Machine-learning estimates, not calculations

| crystal | functional | remark | W_sep [J/m2] |
|---|---|---|---|
| cubic Ge(100)/β-BaCu4S3(010) | ML-r²SCAN+rVV10 | - | 0.89 |
| hexagonal NiSb(10-10)/orthorhombic V2B3(111) | ML-r²SCAN+rVV10 | - | 1.72 |
| tetragonal YPO4(100)/hexagonal Al5C3N(0001) | ML-r²SCAN+rVV10 | - | 0.98 |
| Pm-3m SrTiO3(110) on F-43m GaP(100) | ML-r²SCAN+rVV10 | - | 0.68 |
| Pt(111) on LaAlO3(11−20) (rhombohedral perovskite structure) | ML-r²SCAN+rVV10 | this method failed a lab check: a work of adhesion's change between two substrates | 1.29 |
| P-6m2 TaN(10-10) on F-43m TmNiSb(100) | ML-r²SCAN+rVV10 | this method failed a lab check: work of separation | 1.92 |
| hexagonal Mg(10-10)/cubic HoTl(111) | ML-r²SCAN+rVV10 | - | 1.57 |
| hexagonal CaAgAs(10-10)/cubic PbS(111) | ML-r²SCAN+rVV10 | - | 1.56 |
| cubic GaAs(111)B/rhombohedral Cs2O(0001) | ML-r²SCAN+rVV10 | - | 0.56 |
| B2 HoMg(110)/tetragonal WSi2(001) | ML-r²SCAN+rVV10 | - | 3.4 |
| orthorhombic Fe3C(010)/TiO2(100) [P42/mnm] | ML-r²SCAN+rVV10 | this method failed a lab check: work of separation | 2.19 |
| cubic K2Se(110)/antifluorite Mg2Si(110) | ML-r²SCAN+rVV10 | - | 0.66 |
| Fm-3m Rb2TeCl6(110) on Pnma Sr3SiO(100) | ML-r²SCAN+rVV10 | - | 1.41 |
| c-BN(110)/orthorhombic YAlO3(100) | ML-r²SCAN+rVV10 | - | 2.08 |
| trigonal SnSe2(0001)/rhombohedral Ba2NF(01-12) | ML-r²SCAN+rVV10 | - | 0.79 |
| hexagonal CaIn2P2(10-10)/rhombohedral RbTbS2(10-14) | ML-r²SCAN+rVV10 | - | 0.63 |
| P-6m2 WN(10-10) on I4/mmm MoSi2(001) | ML-r²SCAN+rVV10 | - | 1.81 |
| CuPd(110)/antifluorite-type Na2O(110) | ML-r²SCAN+rVV10 | this method failed a lab check: a work of adhesion's change between two substrates | 1.36 |
| hexagonal FeSn(10-10)/β′-TaRu(101) | ML-r²SCAN+rVV10 | - | 3.13 |
| Au(001)/MnP-type PdSi(011) | ML-r²SCAN+rVV10 | this method has passed no lab check, and failed one on pairs that react | 2.53 |
| TaN(10-11) [P-62m]/cubic YB12(100) | ML-r²SCAN+rVV10 | - | 3.28 |
| Pt3Sn(111)/anti-anatase-type Mo2N(001) | ML-r²SCAN+rVV10 | this method has passed no lab check, and failed one on pairs that react | 3.18 |
| Im-3m W(100) on R-3 ZnPdF6(12-32) | ML-r²SCAN+rVV10 | this method failed a lab check: work of separation | 5.37 |
| K(110)/V-ended cubic perovskite-type SrVO3(001) | ML-r²SCAN+rVV10 | this method has passed no lab check, and failed one on pairs that react | 1.16 |
| Ir(001)/TiSi2(001) (C54 type) | ML-r²SCAN+rVV10 | this method has passed no lab check, and failed one on pairs that react | 5.56 |
| cubic BaF2(111)/hexagonal AlN(0001)A | ML-r²SCAN+rVV10 | - | 1.02 |
| cubic FeNi3(111)/tetragonal FeNi(100) | ML-r²SCAN+rVV10 | - | 4.33 |
| cubic LaMg(110)/hexagonal WC(10-10) | ML-r²SCAN+rVV10 | - | 3.58 |
| Pnma LaAsTe(101) on Fm-3m PbSe(100) | ML-r²SCAN+rVV10 | - | 0.62 |
| monoclinic CuAl(11-2)/rhombohedral KDyS2(10-14) | ML-r²SCAN+rVV10 | this method failed a lab check: work of separation | 1 |
| hexagonal MgB2(10-10)/trigonal Ta2C(01-11) | ML-r²SCAN+rVV10 | - | 5.3 |
| tetragonal Ba2PbO4(112)/monoclinic SrBi2O4(100) | ML-r²SCAN+rVV10 | - | 0.35 |